Properties predicted by machine learning (not first-principles results)

K₂TlF₃ (P2) by ML-r2SCAN+rVV10 shifted to the HSE06 gap => birefringence at 589 nm 0.024
K₂PuO₄ (I4/mmm) by ML-r2SCAN shifted to the HSE06 gap => birefringence at 589 nm 0.05
Rb₂NiF₅ (P4/mmm) by ML-r2SCAN+U shifted to the HSE06 gap => birefringence at 589 nm 0.12
SrCuScTe₂S (Cmcm) by ML-r2SCAN+rVV10 shifted to the HSE06 gap => birefringence at 589 nm 0.3
Cu₂SnPS₄F (C2) by ML-r2SCAN+rVV10 shifted to the HSE06 gap => birefringence at 589 nm 0.3
SrHfVO2Br2 (I4mm) by ML-r2SCAN+U shifted to the HSE06 gap => birefringence at 589 nm 0.12
Ba₅Bi₂O₂ (Pnma) by ML-r2SCAN shifted to the HSE06 gap => birefringence at 589 nm 0.3
Cs₂KRbNb₂O₇ (P2₁) by ML-r2SCAN shifted to the HSE06 gap => birefringence at 589 nm 0.04
ErCrO3 (Pnma) by ML-r2SCAN+U shifted to the HSE06 gap => birefringence at 589 nm 0.04
Cd2FeAl3O8 (P21) by ML-r2SCAN+U shifted to the HSE06 gap => birefringence at 589 nm 0.03
Ce₂SiO₄Te (Pbcm) by ML-r2SCAN+U shifted to the HSE06 gap => birefringence at 589 nm 0.06
Cs₂MgI₃Br (Immm) by ML-r2SCAN shifted to the HSE06 gap with spin–orbit coupling => birefringence at 589 nm 0.04
SnAs2S4 (P21/c) by ML-r2SCAN+rVV10 shifted to the HSE06 gap => birefringence at 589 nm 0.5
RhScCF₂ (P3m1) by ML-r2SCAN shifted to the HSE06 gap => birefringence at 589 nm 1.1
RbMgP₃O₉ (P-6c2) by ML-r2SCAN shifted to the HSE06 gap => birefringence at 589 nm 0.018
CaHfF₆ (R-3) by ML-r2SCAN shifted to the HSE06 gap => birefringence at 589 nm 0.004
Nb₂MoO₆ (C2/c) by ML-r2SCAN+U => birefringence at 589 nm 0.8
CdZnSnO₄ (Imma) by ML-r2SCAN+U shifted to the HSE06 gap => birefringence at 589 nm 0.04
LiMgAl₃N₄ (I4₁/a) by ML-r2SCAN shifted to the HSE06 gap => birefringence at 589 nm 0.019
KAuSe (Cmcm) by ML-r2SCAN+rVV10 shifted to the HSE06 gap => birefringence at 589 nm 0.5
Cs₃CdSnCl₇ (P-1) by ML-r2SCAN+rVV10 shifted to the HSE06 gap => birefringence at 589 nm 0.04
RbGaBiH (P3m1) by ML-r2SCAN+rVV10 shifted to the HSE06 gap => birefringence at 589 nm 0.8
C₅H₁₁ICl₂OS (P-1) by ML-r2SCAN+rVV10 shifted to the HSE06 gap => birefringence at 589 nm 0.21
Cs₃K₂Mg₃Mn₃Br₁₇ (P-1) by ML-r2SCAN+rVV10 shifted to the HSE06 gap => birefringence at 589 nm 0.014
YF₃ (P-3c1) by ML-r2SCAN shifted to the HSE06 gap => birefringence at 589 nm 0.011
Ra₃Fe₂Ta₆O₂₁ (P-1) by ML-r2SCAN+U shifted to the HSE06 gap => birefringence at 589 nm 0.05
GdIrCl6 (C2) by ML-r2SCAN+rVV10 shifted to the HSE06 gap => birefringence at 589 nm 0.07
Cs₂Se₂S (Cmc2₁) by ML-r2SCAN+rVV10 shifted to the HSE06 gap => birefringence at 589 nm 0.8
Rb₂CO₃ (P2₁/c) by ML-r2SCAN shifted to the HSE06 gap => birefringence at 589 nm 0.09
Sm2Ti2O5S2 (I4/mmm) by ML-r2SCAN shifted to the HSE06 gap => birefringence at 589 nm 0.03
Ag₂SnS₂Se (Cmc2₁) by ML-r2SCAN+rVV10 shifted to the HSE06 gap => birefringence at 589 nm 0.3
Rb2TeO4 (C2/m) by ML-r2SCAN+rVV10 shifted to the HSE06 gap => birefringence at 589 nm 0.04